# Approximate values from a learned model

We ran ML-r²SCAN+rVV10 on MnAtBr in C2/m and found that its energy separation ΔE to the next valence band is 0.10 eV. When Li$_{4}$NiSn$_{4}$O$_{12}$ in C2/m is calculated with ML-r²SCAN, the energy separation ΔE to the next valence band is 0.05 eV. When LaAgTeS in Pm is calculated with ML-r²SCAN+rVV10, the energy separation ΔE to the next valence band is 0.39 eV. We ran ML-r²SCAN+rVV10 on ordered Rb$_{0.5}$K$_{1.5}$LiAs in P3m1 and found that its energy separation ΔE to the next valence band is 0.00 eV. We ran ML-r²SCAN+rVV10 on C$_{12}$H$_{12}$ClCuAs$_{4}$O$_{4}$Se$_{4}$ in P$\bar{1}$ and found that its energy separation ΔE to the next valence band is 0.07 eV. When Cs$_{2}$Sr(CO$_{3}$)$_{2}$ in R$\bar{3}$m is calculated with ML-r²SCAN, the energy separation ΔE to the next valence band is 0.05 eV. We ran ML-r²SCAN on SrNa$_{2}$O$_{4}$ in I4$_{1}$/a and found that its energy separation ΔE to the next valence band is 0.00 eV. We ran ML-r²SCAN+rVV10 on Ca4SiBr4 in C2/m and found that its energy separation ΔE to the next valence band is 0.94 eV. We ran ML-r²SCAN+rVV10 on CsPoPSe$_{2}$S in C2/m and found that its energy separation ΔE to the next valence band is 0.14 eV. We ran ML-r²SCAN+rVV10 on Bi$_{8}$As$_{8}$O$_{23}$ in P1 and found that its energy separation ΔE to the next valence band is 0.21 eV. When H35C35IO4 in P21 is calculated with ML-r²SCAN+rVV10, the energy separation ΔE to the next valence band is 0.00 eV. We ran ML-r²SCAN+rVV10 on C$_{11}$Li$_{14}$AuCl$_{4}$NOS in P$\bar{1}$ and found that its energy separation ΔE to the next valence band is 0.05 eV. When Sr$_{2}$HgAs$_{2}$ in P$\bar{1}$ is calculated with ML-r²SCAN+rVV10, the energy separation ΔE to the next valence band is 0.10 eV. We ran ML-r²SCAN on NaB$_{2}$As$_{3}$PbS$_{9}$ in P2$_{1}$ and found that its energy separation ΔE to the next valence band is 0.01 eV. We ran ML-r²SCAN+rVV10 on C$_{7}$H$_{9}$ClO$_{2}$ in C2/c and found that its energy separation ΔE to the next valence band is 0.00 eV. When InCuSbCl$_{2}$ in Cmce is calculated with ML-r²SCAN+rVV10, the energy separation ΔE to the next valence band is 0.07 eV. When C$_{6}$H$_{8}$Br$_{2}$MnN$_{2}$ in P$\bar{1}$ is calculated with ML-r²SCAN+rVV10, the energy separation ΔE to the next valence band is 0.04 eV. We ran ML-r²SCAN+rVV10 on ordered Cs$_{0.25}$K$_{0.5}$Rb$_{0.25}$Br$_{0.75}$Cl$_{0.25}$ in Imma and found that its energy separation ΔE to the next valence band is 0.00 eV. We ran ML-r²SCAN+rVV10 on CsAgO$_{4}$ in P2$_{1}$2$_{1}$2$_{1}$ and found that its energy separation ΔE to the next valence band is 0.00 eV. When CsGdMgS$_{3}$ in Cmcm is calculated with ML-r²SCAN+rVV10, the energy separation ΔE to the next valence band is 0.00 eV. When BaYF5 in P4/mmm is calculated with ML-r²SCAN, the energy separation ΔE to the next valence band is 0.02 eV. We ran ML-r²SCAN+rVV10 on Ac$_{13}$Fe$_{2}$H$_{28}$N$_{13}$O$_{10}$ in R3m and found that its energy separation ΔE to the next valence band is 0.10 eV. When B$_{15}$H$_{15}$N$_{5}$O$_{4}$ in P$\bar{1}$ is calculated with ML-r²SCAN+rVV10, the energy separation ΔE to the next valence band is 0.08 eV. When CsKLi2Te2 in P4mm is calculated with ML-r²SCAN+rVV10, the energy separation ΔE to the next valence band is 0.00 eV.